Estimates from a network trained on simulations for materials that may not exist (not calculations):

Cu2TlY3Gd2Rb4O14 (P1, No. 1) by ML-r²SCAN → energy difference between the first and second conduction bands 0.81 eV